Surrogate-model predictions

formula, symmetry, system, theory, result
beta-Si3N4, P63/m, Ti on Si's site next to Zn on Si's site, ML-HSE06, E_bind (positive if bound) for EF at the CBM -1.45 eV
MgO, Fm-3m, P on O's site next to Te on O's site, ML-HSE06, E_bind (positive if bound) for neutral pair from neutral constituents 0.81 eV
rhombohedral perovskite lanthanum aluminate, -, (Ag(La) + N(O)) complex, estimated HSE06, E_bind (positive if bound) for neutral pair from neutral constituents 1.65 eV
cubic calcium fluoride, "Fm-3m, No. 225", (S(F) + V(Ca)) complex, surrogate HSE06, E_bind (positive if bound) for S(F)^0 + V(Ca)^2- -> (S(F)–V(Ca))^2- 1.07 eV
bixbyite indium oxide, -, (C(O) + S(O)) complex, surrogate HSE06, E_bind (positive if bound) for EF at the CBM 0.86 eV
indium phosphide, -, (Sb(In) + Sn(In)) complex, ML-HSE06, E_bind (positive if bound) for Sb(In)^2+ + Sn(In)^1+ -> (Sb(In)–Sn(In))^3+ -0.57 eV
ZrSiO4, I41/amd, B on Zr's site next to Se on O's site, estimated HSE06, E_bind (positive if bound) for B(Zr)^1- + Se(O)^1+ -> (B(Zr)–Se(O))^0 2.1 eV
monoclinic IGZO, "P2/m, No. 10", "(Fe(Zn) + Ta(Ga)) complex, an ordered alloy", surrogate HSE06, E_bind (positive if bound) for neutral pair from neutral constituents 0.2 eV
2H-tungsten diselenide, "P6_3/mmc, No. 194", (N(Se) + Re(W)) complex, estimated HSE06, E_bind (positive if bound) for EF at midgap 0.42 eV
C-type yttrium oxide, -, (C(O) + V(O)) complex, ML-predicted HSE06, E_bind (positive if bound) for C(O)^2- + V(O)^1+ -> (C(O)–V(O))^1- 1.15 eV
m-hafnium oxide, -, (Al(Hf) + Be(Hf)) complex, ML-HSE06, E_bind (positive if bound) for Al(Hf)^0 + Be(Hf)^1+ -> (Al(Hf)–Be(Hf))^1+ 1.39 eV
wurtzite AlN, P63mc, C on N's site next to La on Al's site, ML-predicted HSE06, E_bind (positive if bound) for C(N)^1+ + La(Al)^2+ -> (C(N)–La(Al))^3+ 1.84 eV